Estimates for ideal, clean interfaces

| compound | functional | remark | result |
|---|---|---|---|
| SrCaGe(100) (Pnma)/KNdTe2(10-14) (R-3m) interface | estimated r2SCAN+rVV10 | - | work of separation per unit area 0.7 J m⁻² |
| Fm-3m LaTe(100) on P63/mmc Mo2GaC(0001) | estimated r2SCAN+rVV10 | - | work of separation per unit area 2.3 J m⁻² |
| Ir2P(100) (Fm-3m)/ZrS(001) (P4/nmm) interface | estimated r2SCAN+rVV10 | - | work of separation per unit area 2.8 J m⁻² |
| Pt2Ge3(100) (Pnma)/InN(11-20) (P6_3mc) interface | estimated r2SCAN+rVV10 | this method failed a lab check: work of separation | work of separation per unit area 2.1 J m⁻² |
| Ni3Ge(111) (Pm-3m)/CdSe(0001)A (P6_3mc) interface | estimated r2SCAN+rVV10 | this method failed a lab check: work of separation | work of separation per unit area 1.3 J m⁻² |
| IrO2(101) with a Mo(110) overlayer | estimated r2SCAN+rVV10 | this method has passed no lab check, and failed one on pairs that react | interface separation energy 4.9 J m⁻² |
| NbSi2(0001) with a Sn(100) overlayer | estimated r2SCAN+rVV10 | this method has passed no lab check, and failed one on pairs that react | interface separation energy 1.9 J m⁻² |
| LaRh(010) (Cmcm)/RuGa2(010) (Fddd) interface | estimated r2SCAN+rVV10 | this method failed a lab check: work of separation | work of separation per unit area 2.6 J m⁻² |
| NdCd(111) (Pm-3m)/Ti5Al2C3(0001) (R-3m) interface | estimated r2SCAN+rVV10 | - | work of separation per unit area 3 J m⁻² |
| W(110) (Pm-3n)/Mg3NF3(100) (Pm-3m) interface | estimated r2SCAN+rVV10 | this method failed a lab check: work of separation | work of separation per unit area 1.7 J m⁻² |
| P6/mmm HfB2(0001) on Fm-3m HfN(100) | estimated r2SCAN+rVV10 | - | work of separation per unit area 3.7 J m⁻² |
| MnGa(001) (P4/mmm)/VRh3(110) (Pm-3m) interface | estimated r2SCAN+rVV10 | - | work of separation per unit area 4.8 J m⁻² |
| NbGa3(112) (I4/mmm)/Sr3P4(010) (Fdd2) interface | estimated r2SCAN+rVV10 | this method failed a lab check: work of separation | work of separation per unit area 1.2 J m⁻² |
| MgWO4(−111) with a Mg(0001) overlayer | estimated r2SCAN+rVV10 | this method failed a lab check: a work of adhesion's change between two substrates | interface separation energy 1.1 J m⁻² |
| PmPo(100) (Fm-3m)/TaN(100) (Fm-3m) interface | estimated r2SCAN+rVV10 | - | work of separation per unit area 1.5 J m⁻² |
| PtSe2(0001) (P-3m1)/Al(111) (Fm-3m) interface | estimated r2SCAN+rVV10 | - | work of separation per unit area 0.7 J m⁻² |
| Cu3Au(111) on KCl(110) (rock salt structure) | estimated r2SCAN+rVV10 | this method failed a lab check: a work of adhesion's change between two substrates | interface separation energy 0.5 J m⁻² |
| HoHg(111) (Pm-3m)/CdTe(110) (F-43m) interface | estimated r2SCAN+rVV10 | this method failed a lab check: work of separation | work of separation per unit area 1.7 J m⁻² |
| Ti2N(210) (P4_2/mnm)/ScGe2(010) (Cmcm) interface | estimated r2SCAN+rVV10 | - | work of separation per unit area 3.5 J m⁻² |
| CuInSe2(101) (I-42d)/BaAu2P4(001) (Fddd) interface | estimated r2SCAN+rVV10 | - | work of separation per unit area 0.7 J m⁻² |
| Pd(001) on CaSnO3(001) (orthorhombic perovskite structure) | estimated r2SCAN+rVV10 | this method failed a lab check: a work of adhesion's change between two substrates | interface separation energy 1.6 J m⁻² |
| Ccce AuSn4(110) on Pm-3n V3Ge(110) | estimated r2SCAN+rVV10 | - | work of separation per unit area 3.4 J m⁻² |
| CuAl2(101) (I4/mcm)/Ba2TiO4(001) (P2_1/c) interface | estimated r2SCAN+rVV10 | this method failed a lab check: work of separation | work of separation per unit area 1 J m⁻² |
| Cu2ZnSnS4(100) (I-4)/AlP(100) (F-43m) interface | estimated r2SCAN+rVV10 | - | work of separation per unit area 3.2 J m⁻² |